Values estimated by a neural network for real and hypothetical materials (not simulated directly)

When melt-quenched amorphous SiMgON (28.2 at.% Si, 12.7 at.% Mg, 39 at.% O and 20.1 at.% N) is calculated with ML-r2SCAN (remark: a learned potential made the glass), the ΔE$_{f}$ is -2.23 eV atom⁻¹.
When NaSbO$_{3}$/Ba$_{0.5}$Pb$_{0.5}$Sn$_{0.25}$Ti$_{0.75}$O$_{3}$ (substrate: SrTi$_{0.25}$Ge$_{0.75}$O$_{3}$(001)) is calculated with an ML model of a dielectric-dependent hybrid with spin–orbit coupling (remark: this method failed a lab check), the CBO (Ba$_{0.5}$Pb$_{0.5}$Sn$_{0.25}$Ti$_{0.75}$O$_{3}$ − NaSbO$_{3}$) is 0.83 eV.
When an a-Zr$_{0.8}$Ta$_{0.2}$O$_{2.1}$/WS$_{2}$ monolayer stack is calculated with ML-r2SCAN with hybrid band edges (remark: a learned potential made the glass; this method failed a lab check), the conduction-band offset ΔE$_{c}$ (Zr$_{0.8}$Ta$_{0.2}$O$_{2.1}$ minus WS$_{2}$) is 1.22 eV.
When sodium plumbate (Na$_{2}$PbO$_{3}$) in Cmc2$_{1}$, orthorhombic is calculated with ML-r2SCANh, the static k value is 7.5.
We ran ML-r2SCAN+rVV10 with HSE06 band edges on Pa$\bar{3}$ RuS$_{2}$(100)/Cmc2$_{1}$ Si$_{2}$N$_{2}$O(110) and found that its VBO (RuS$_{2}$ − Si$_{2}$N$_{2}$O) is 0.70 eV.
When the (111) surface of Ru3FeB2 in Fmm2 is calculated with ML-r2SCAN, the surface energy per unit area is 2.75 J/m^2.
We ran ML-HSE06 on Cs$_{2}$Be$_{2}$S$_{3}$ in C2/c, monoclinic and found that its high-frequency relative permittivity is 3.58.
When the (100) surface of CsLuTeS2 in I-4m2 is calculated with ML-r2SCAN, the ionization potential is 4.33 eV.